Predictions of a model fitted to DFT for real and hypothetical materials (not calculations):

crystal & theory & remark & n-type Schottky barrier [eV] \\
\hline
Nb$_{3}$B$_{4}$ (101) [Immm] deposited on BaO (100) [Fm$\bar{3}$m] & ML-r²SCAN+rVV10 with HSE06 band edges & this method failed a lab check & 0.19 \\
ScPt$_{3}$ (111) [Pm$\bar{3}$m] deposited on SrBi$_{2}$Ta$_{2}$O$_{9}$ (110) [Cmc2$_{1}$] & ML-r²SCAN+rVV10 with HSE06 band edges & this method failed a lab check & 0.64 \\
P4/mbm Nb3B2(100) on P63mc ZnO(10-10) & ML-r²SCAN+rVV10 with HSE06 band edges & this method failed a lab check & -0.07 \\
ThIr$_{5}$ (10$\bar{1}$0) [P6/mmm] deposited on BAs (100) [F$\bar{4}$3m] & ML-r²SCAN+rVV10 with HSE06 band edges & this method failed a lab check & 1.38 \\
P4/mmm NbRu(101) on P42/nmc HfO2(100) & ML-r²SCAN+rVV10 with HSE06 band edges & this method failed a lab check & 1.88 \\
Ir$_{2}$Si (010) [Pnma] deposited on Sr$_{3}$P$_{4}$ (010) [Fdd2] & ML-r²SCAN+rVV10 with HSE06 band edges & this method failed a lab check & 0.64 \\
Pm-3m NiAl(110) on P-4m2 Ga2AsP(100) [zincblende (110)] & ML-r²SCAN+rVV10 with HSE06 band edges & this method failed a lab check & 0.84 \\
TiAl$_{3}$ (101) [I4/mmm] deposited on CuInO$_{2}$ (01$\bar{1}$2) [R$\bar{3}$m] & ML-r²SCAN+rVV10 with HSE06 band edges & this method failed a lab check & 0.20 \\
Ba$_{2}$Nb$_{5}$O$_{9}$ (001) [P4/mmm] deposited on ZrO$_{2}$ (001) [P4$_{2}$/nmc] & ML-r²SCAN+rVV10 with HSE06 band edges & this method failed a lab check & 0.78 \\
TaN (100) [Fm$\bar{3}$m] deposited on NaInSe$_{2}$ (10$\bar{1}$4) [R$\bar{3}$m] & ML-r²SCAN+rVV10 with HSE06 band edges & this method failed a lab check & -0.07 \\
In (110) [I4/mmm] deposited on SrWO$_{4}$ (001) [I4$_{1}$/a] & ML-r²SCAN+rVV10 with HSE06 band edges & this method failed a lab check & 1.27 \\
Au (100) [Fm$\bar{3}$m] deposited on Sr$_{2}$Nb$_{2}$O$_{7}$ (010) [Cmc2$_{1}$] & ML-r²SCAN+rVV10 with HSE06 band edges & this method failed a lab check & 0.73 \\